Machine-learning estimates, not calculations

4H-SiC [P63mc], Pd on Si's site next to Sc on Si's site by ML-predicted HSE06 → pairing energy (Pd_Si× + Sc_Si× -> (Pd_Si–Sc_Si)×, positive if bound) 0.47 eV
beta-Si₃N₄ [P6₃/m], complex formed by silicon-site titanium and silicon-site zirconium by estimated HSE06 (remark: shallow levels aren't counted) → transition level ε(0/1-) measured from the VBM 3.48 eV
monoclinic ZrO₂, complex formed by zirconium-site rhenium and zirconium-site tantalum by surrogate HSE06 → pairing energy (Re_Zr× + Ta_Zr• -> (Re_Zr–Ta_Zr)•, positive if bound) 0.08 eV
cuprite (Cu₂O), complex formed by copper-site magnesium and copper-site tantalum by ML-HSE06 → pairing energy (Mg_Cu× + Ta_Cu• -> (Mg_Cu–Ta_Cu)•, positive if bound) 0.8 eV
wurtzite GaN [P63mc], As on Ga's site next to interstitial Be by estimated HSE06 → pairing energy (As_Ga× + Beᵢ•• + e⁻ -> (As_Ga–Beᵢ)•, positive if bound) 1.14 eV
cubic In₂O₃ [Ia3̄], silicon interstitial migration, bixbyite, 2+ charge state by surrogate r2SCAN → migration barrier 1.56 eV
m-HfO₂, complex formed by oxygen-site nitrogen and an interstitial iron atom by ML-HSE06 → pairing energy (n-type limit, EF = Ec, positive if bound) -0.09 eV
MgO [Fm-3m], Al on Mg's site next to Se on O's site by ML-estimated HSE06 → pairing energy (Al_Mg• + Se_O× -> (Al_Mg–Se_O)•, positive if bound) 0.3 eV
rhombohedral LiTaO₃ [R3c], calcium interstitial migration, rhombohedral, 2+ charge state by estimated HSE06 → migration barrier 1.73 eV
monoclinic ordered Hf₀.₅Zr₀.₅O₂ [Pc], complex formed by oxygen-site fluorine and oxygen-site silicon, an ordered alloy by surrogate HSE06 → pairing energy (neutral defects, positive if bound) 2.26 eV
tetragonal TiO₂ [P4₂/mnm], tungsten interstitial migration, rutile, 3+ charge state by ML-predicted r2SCAN → migration barrier 1.89 eV
cubic GaP [F4̄3m], hafnium interstitial migration, zinc-blende, 4+ charge state by estimated r2SCAN → migration barrier 1.97 eV
α-quartz SiO2 [P3221], I on O's site next to Sn on Si's site by ML-predicted HSE06 (remark: shallow levels aren't counted) → transition level ε(2+/1+) measured from the VBM 0.63 eV
2H-MoS₂ [P6₃/mmc], complex formed by molybdenum-site silver and sulfur-site nitrogen by ML-estimated HSE06 → pairing energy (EF = Ev + Eg/2, positive if bound) 0.11 eV
alpha-Al2O3 [R-3c], Si on O's site next to Sr on Al's site by surrogate HSE06 → pairing energy (p-type limit, EF = Ev, positive if bound) 2.84 eV
hexagonal La₂O₃ [P3̄m1], complex formed by an interstitial cobalt atom and an interstitial copper atom by estimated HSE06 → pairing energy (Coᵢ• + Cuᵢ• -> (Coᵢ–Cuᵢ)••, positive if bound) 0.21 eV
cubic CaF₂ [Fm3̄m], diffusion of fluorine-site chlorine via fluorine vacancies, fluorite-type, 1+ charge state by ML-r2SCAN → migration barrier 1.9 eV
h-BN [P6₃/mmc], complex formed by an interstitial chlorine atom and an interstitial fluorine atom by estimated HSE06 (remark: shallow levels aren't counted) → transition level ε(0/2-) measured from the VBM 4.63 eV
diamond (C), complex formed by a nitrogen substitutional and an interstitial vanadium atom by surrogate HSE06 → pairing energy (N_C× + vanadiumᵢ• -> (N_C–vanadiumᵢ)•, positive if bound) 3.05 eV
cubic ZnS [F4̄3m], diffusion of sulfur-site gallium via sulfur vacancies, zinc-blende, 1- charge state by ML-predicted r2SCAN → migration barrier 2.48 eV
sinoite (Si₂N₂O), complex formed by silicon-site zirconium and a vacant silicon site by ML-predicted HSE06 (remark: shallow levels aren't counted) → transition level ε(2-/3-) measured from the VBM 4.09 eV
zinc-blende SiGe [F-43m], Au on Ge's site next to B on Ge's site, an ordered alloy by surrogate HSE06 (remark: shallow levels aren't counted) → transition level ε(1-/2-) measured from the VBM 0.65 eV
cubic Si [Fd3̄m], diffusion of silicon-site hafnium via silicon vacancies, diamond-cubic, neutral charge state by ML-estimated r2SCAN → migration barrier 2.31 eV
tetragonal SrTiO₃ [I4/mcm], complex formed by an oxygen antisite on the titanium site and an interstitial potassium atom by ML-estimated HSE06 (remark: shallow levels aren't counted) → transition level ε(1+/0) measured from the VBM 2.68 eV